Estimates, from a fitted model

For each compound: ML-estimated band gap [electronvolts]; ML-estimated Debye temperature θ_D [K]; ML-estimated enthalpy of formation from the elements [eV per atom]; ML-estimated thermal conductivity [W/(cm K)]
ClMn₀.₁B₀.₉ = 3.91, 229, -0.81, 0.024
Na₃O₁₃S₃V = 2.73, 372, -1.90, 0.018
K2CoS2 = 2.23, 234, -1.08, 0.020
MgGa4P4S = 2.28, 401, -0.70, 0.12
Cd₀.₆₄Hg₀.₃₆Se = 0.83, 165, -0.53, 0.013
Te0.25WSe1.75 = 1.48, 225, -0.55, 0.15
LiPbCO₃Cl = 4.22, 255, -1.65, 0.011
LaMnAs0.94P0.06O = 1.03, 287, -2.11, 0.048
K₀.₉Na₀.₁TbO₂ = 5.42, 388, -3.04, 0.030
Y₂WN₄ = 2.13, 379, -1.36, 0.068
Fe₀.₇₅B₀.₂₅N = 0.97, 539, -0.30, 0.21
KYSe₁.₉₉S₀.₀₁ = 3.24, 255, -2.02, 0.030
CsAg₂SeS₆ = 2.26, 172, -0.33, 0.0046
KErCl₄ [P2/c] = 6.54, 176, -2.50, 0.013
NdSc₀.₃₆Fe₀.₆₄O₃ = 2.17, 475, -3.17, 0.036
InSnF₂Br = 2.68, 147, -1.70, 0.009
FeBiSbO₁₁I₂ = 2.18, 301, -0.95, 0.018
RbSiGaO₄ = 6.28, 370, -2.70, 0.026
NiHg₃O₄ = 1.86, 178, -0.67, 0.030
Tb₀.₆Tm₀.₄FeO₃ = 1.88, 480, -2.85, 0.037
Zn₄.₉₆GaSn₀.₀₄O₇ = 3.11, 442, -1.90, 0.13
Cu₀.₈₇Ag₀.₁₃In₅S₈ [Fd3̄m] = 1.37, 264, -0.70, 0.026
LiSc0.06Y0.94F4 = 10.46, 428, -4.05, 0.051
Nd₄Tl₂O₉ = 2.78, 317, -2.77, 0.024
CdBi₀.₂La₀.₈BrO₂ = 3.33, 252, -2.26, 0.012
Al₀.₂Cd₀.₈Sb₀.₁Te₀.₉ = 1.53, 170, -0.48, 0.011
Cs₂NbAgTe₄ = 1.44, 112, -0.74, 0.0061
Ag₄As₂PbO₈ = 2.35, 213, -0.98, 0.0069
RbCdB₁₄ = 1.73, 895, -0.12, 0.18
As3Pb5BrO12 = 3.55, 238, -1.43, 0.010
Cs3P = 1.05, 108, -0.39, 0.0049
Ba₈Ga₁₀N₁₂O₄₁ = 3.63, 286, -1.57, 0.016